crystal; symmetry; system; theory; median free path (heat carriers) [nm]
LiInF4; Pbcn; at 300 K; ML-r2SCAN meta-GGA; 18.3
CaInAlTe₄; P4/nbm; calculated at 300 K; ML-r2SCAN+rVV10; 18.9